Estimates, from a fitted model

# ML-estimated band gap [electron volts]; ML-estimated Debye temperature Θ_D [K]; ML-estimated formation enthalpy [eV per atom]; ML-estimated heat conductivity [W m⁻¹ K⁻¹]; ML-estimated static dielectric constant
Rb0.92Cs0.08YTe2O6, 3.63, 244, -2.05, 1.22, 11.3
Nd4Mn5Se5O9, 1.21, 289, -2.39, 2.86, 19.4
LaSe0.1S1.9, 2.36, 301, -2.12, 1.34, 17.3
GaSb0.2As0.8, 0.96, 321, -0.36, 11.6, 13.9
KCa4W2N7, 2.72, 361, -1.05, 4.22, 12.7
Tl6I4O, 2.03, 92.6, -0.63, 0.328, 18.3
MgV2H12N4S4O4 (space group Pccn), 2.52, 328, -0.84, 1.45, 5.9
GaN0.9999C0.0001, 3.37, 636, -0.75, 181, 9.4
Rb2Si2Hg3S8, 2.85, 172, -0.81, 0.52, 12.2
Rh0.5Ru0.5S1.95, 0.99, 452, -0.61, 11.0, 17.6
LuCuO3, 1.48, 406, -2.29, 5.2, 13.8
K2Te4NbAg, 1.42, 126, -0.68, 0.71, 9.5
HfK2Se3, 2.04, 169, -1.55, 1.12, 12.6
RbSiSbO5, 4.56, 450, -2.37, 2.62, 9.7
InBi0.02Sb0.98, 0.17, 204, -0.15, 8.1, 17.3
NdH3Ge1.08C1.92O6, 4.84, 348, -1.70, 1.50, 7.8
Sm3.6Er0.4Cr4O11, 3.08, 514, -3.16, 3.52, 19.7
Al2O5Rb2, 4.76, 376, -2.62, 2.57, 7.8
Sm1.8Nd0.2W2O9 (space group P-1), 3.78, 354, -2.95, 1.87, 17.5
Li4CuMoO6, 2.08, 509, -2.03, 2.47, 13.3
Ni4O3, 2.09, 464, -1.01, 22.9, 9.7
Ho3Dy2Ga3O12, 4.72, 436, -3.30, 4.39, 12.5
Li2Hg3Si2Se8, 2.00, 182, -0.61, 0.66, 13.9
Ba3P3N7, 4.09, 404, -1.15, 4.63, 13.4